* tetragonal Al2CS (P-4m2): ML-r2SCAN shifted to the HSE06 gap onset of direct absorption at 10 per μm 3.6 eV
* orthorhombic RbAsO3 (Cmcm): ML-r2SCAN shifted to the HSE06 gap onset of direct absorption at 10 per μm 6.5 eV
* triclinic C13H10Br2O4 (P-1): ML-r2SCAN+rVV10 shifted to the HSE06 gap onset of direct absorption at 10 per μm 3.9 eV
* rhombohedral MgFe3CuF10 (R-3): ML-r2SCAN+U shifted to the HSE06 gap onset of direct absorption at 10 per μm 2.1 eV
* Cs4AtBr3 (Cmmm): ML-r2SCAN+rVV10 shifted to the HSE06 gap onset of direct absorption at 10 per μm 5.4 eV
* triclinic Li2AgPaBr8 (P-1): ML-r2SCAN+U shifted to the HSE06 gap onset of direct absorption at 10 per μm 3.0 eV
* monoclinic Cs2CeSc4S11 (P2_1): ML-r2SCAN+rVV10 shifted to the HSE06 gap onset of direct absorption at 10 per μm 2.5 eV
* monoclinic RbKMoS4 (P2_1/m): ML-r2SCAN+rVV10 shifted to the HSE06 gap onset of direct absorption at 10 per μm 2.7 eV
* FrSe3 (C2): ML-r2SCAN+rVV10 shifted to the HSE06 gap onset of direct absorption at 10 per μm 2.1 eV
* orthorhombic ordered Li0.5Na0.5La2O4 (Cmmm): ML-r2SCAN shifted to the HSE06 gap onset of direct absorption at 10 per μm 4.7 eV
* Ba3Ca2[B4O9(OCl)](BO3) (Cm): ML-r2SCAN shifted to the HSE06 gap onset of direct absorption at 10 per μm 6.8 eV
* monoclinic Ca8Fe2Ru2O13 (C2/m): ML-r2SCAN+U shifted to the HSE06 gap onset of direct absorption at 10 per μm 2.7 eV
* Tl2CoF4 (C2/m): ML-r2SCAN+U shifted to the HSE06 gap onset of direct absorption at 10 per μm 4.9 eV
* orthorhombic La5Y3Cu2Mo6O30 (Cmm2): ML-r2SCAN+U shifted to the HSE06 gap onset of direct absorption at 10 per μm 2.7 eV
* monoclinic C6Au6ClN (P2_1/c): ML-r2SCAN+rVV10 shifted to the HSE06 gap onset of direct absorption at 10 per μm 2.2 eV
* K2CoTlBr4 (P2/m): ML-r2SCAN+rVV10 shifted to the HSE06 gap onset of direct absorption at 10 per μm 4.3 eV
* LiCaGdO3 (Cmcm): ML-r2SCAN shifted to the HSE06 gap onset of direct absorption at 10 per μm 6.0 eV
* monoclinic Li4BiScO6 (C2): ML-r2SCAN shifted to the HSE06 gap onset of direct absorption at 10 per μm 4.3 eV
* monoclinic Ca4In3SbO12 (C2/m): ML-r2SCAN shifted to the HSE06 gap onset of direct absorption at 10 per μm 3.1 eV
* triclinic Si16H38Cl2P2O2 (P-1): ML-r2SCAN+rVV10 shifted to the HSE06 gap onset of direct absorption at 10 per μm 5.3 eV
* Ca2MgMoO6 (P21/c): ML-r2SCAN shifted to the HSE06 gap onset of direct absorption at 10 per μm 4.1 eV
* rhombohedral Tl2AgAt3 (R-3): ML-r2SCAN+rVV10 shifted to the HSE06 gap onset of direct absorption at 10 per μm 2.9 eV
* triclinic C8H11N7O5 (P-1): ML-r2SCAN shifted to the HSE06 gap onset of direct absorption at 10 per μm 4.2 eV
* tetragonal KRbN4O11 (P4_322): ML-r2SCAN shifted to the HSE06 gap onset of direct absorption at 10 per μm 5.8 eV
* BaCaTe2 (P4/mmm): ML-r2SCAN shifted to the HSE06 gap + spin-orbit coupling onset of direct absorption at 10 per μm 3.0 eV
* La4O3Br6 (C2/c): ML-r2SCAN+rVV10 shifted to the HSE06 gap onset of direct absorption at 10 per μm 5.8 eV
* cubic BAl3P4 (P-43m): ML-r2SCAN+rVV10 shifted to the HSE06 gap onset of direct absorption at 10 per μm 3.7 eV
* BiCoSc5O10 (Cc): ML-r2SCAN+U shifted to the HSE06 gap onset of direct absorption at 10 per μm 4.5 eV
* cubic Na3VSe4 (I-43m): ML-r2SCAN shifted to the HSE06 gap onset of direct absorption at 10 per μm 2.2 eV
* monoclinic RbZn(HSeO3)2I (P2/c): ML-r2SCAN shifted to the HSE06 gap onset of direct absorption at 10 per μm 5.4 eV
* trigonal BaMgNiF6 (P-31c): ML-r2SCAN+U shifted to the HSE06 gap onset of direct absorption at 10 per μm 8.4 eV
* RbFe(CO3)2 (R3): ML-r2SCAN+U shifted to the HSE06 gap onset of direct absorption at 10 per μm 3.7 eV